Surrogate-model predictions for materials that may not exist (not simulated directly).

## Ba3GeTe4 in Pmn21, Te on Ba's site
ML-r2SCAN with HSE06 band edges results
remark: further charges may be stable
acceptor level (-/0) above E_v: 1.24 eV

## SrCuTeF in No. 129, Li-on-Sr substitution (LiSr)
ML-DD-RSH-CAM results
remark: further charges may be stable
acceptor level (-/0) above E_v: 0.07 eV

## Ag₂GaBS₄ in No. 82, Be-on-B substitution (BeB)
ML-r2SCAN with HSE06 band edges results
remark: further charges may be stable
acceptor level (-/0) above E_v: 0.19 eV

## SiSe₂ in No. 14, P-on-Si substitution (PSi)
ML-DD-RSH-CAM results
remark: further charges may be stable
acceptor level (-/0) above E_v: 2.40 eV

## Y4Al2O9 in P21/c, Cl on O's site
ML-DFT-HSE06 results
remark: further charges may be stable
acceptor level (-/0) above E_v: 5.58 eV

## BeSnAsP in No. 24, C-on-As substitution (CAs)
ML-DD-RSH-CAM results
remark: further charges may be stable
acceptor level (-/0) above E_v: 0.01 eV

## C₁₀Na₈Cl₄O₆Pb in No. 15, Na-site vacancy (VNa)
ML-r2SCAN+rVV10 with HSE06 band edges results
remark: further charges may be stable
acceptor level (-/0) above E_v: 1.25 eV

## Ca4Al2Si2O11 in C2, Mg on Al's site
ML-r2SCAN with HSE06 band edges results
remark: further charges may be stable
acceptor level (-/0) above E_v: 1.36 eV

## HgS in P3221, N on S's site
ML-r2SCAN+rVV10 with HSE06 band edges results
remark: further charges may be stable
acceptor level (-/0) above E_v: 1.10 eV

## Ba₂Sc₂(Ga₂O₅)(GaO₃)₂ in No. 15, Mg-on-Sc substitution (MgSc)
ML-DFT-HSE06 results
remark: further charges may be stable
acceptor level (-/0) above E_v: 0.79 eV

## CuC₂N₃ in No. 63, Zn-on-Cu substitution (ZnCu)
ML-DFT-HSE06 results
remark: further charges may be stable
acceptor level (-/0) above E_v: 3.03 eV

## Ge7Si25 in P1, Rh on Ge's site
ML-r2SCAN with HSE06 band edges results
remark: further charges may be stable
acceptor level (-/0) above E_v: 0.76 eV

## C₉H₁₂N₂O₄ in No. 4, O-site vacancy (VO)
ML-DFT-HSE06 results
remark: further charges may be stable
acceptor level (-/0) above E_v: 4.33 eV

## InF₃ in No. 165, F self-interstitial (Fᵢ)
ML-r2SCAN with HSE06 band edges results
remark: further charges may be stable
acceptor level (-/0) above E_v: 2.55 eV

## Na₃LaBi₂S₆ in No. 12, Na-site vacancy (VNa)
ML-r2SCAN+rVV10 with HSE06 band edges results
remark: further charges may be stable
acceptor level (-/0) above E_v: 0.17 eV

## Ba2Sr3As4 in P21/c, Si on As's site
ML-r2SCAN+rVV10 with HSE06 band edges results
remark: further charges may be stable
acceptor level (-/0) above E_v: 0.59 eV

## LaSe₂ in No. 14, Sb-on-Se substitution (SbSe)
ML-DD-RSH-CAM results
remark: further charges may be stable
acceptor level (-/0) above E_v: 0.05 eV

## Cs3OBr in P63/mmc, interstitial H
ML-DD-RSH-CAM results
remark: further charges may be stable
acceptor level (-/0) above E_v: 4.13 eV

## YSc₂N₃ in No. 164, Ge-on-N substitution (GeN)
ML-r2SCAN with HSE06 band edges results
remark: further charges may be stable
acceptor level (-/0) above E_v: 0.79 eV

## Zr₂N₂Se in No. 194, Dy-on-Zr substitution (DyZr)
ML-DFT-HSE06 results
remark: further charges may be stable; 4f levels left out
acceptor level (-/0) above E_v: 0.01 eV

## BaSr3F8 in Pm-3m, Li on Sr's site
ML-r2SCAN with HSE06 band edges results
remark: further charges may be stable
acceptor level (-/0) above E_v: 2.51 eV

## Ac₂MgN₂I₂ in No. 139, Ac-site vacancy (VAc)
ML-r2SCAN+rVV10 with HSE06 band edges results
remark: further charges may be stable
acceptor level (-/0) above E_v: 0.67 eV

## YCu₅S₄ in No. 71, S-on-Y antisite (SY)
ML-DFT-HSE06 results
remark: further charges may be stable
acceptor level (-/0) above E_v: 0.18 eV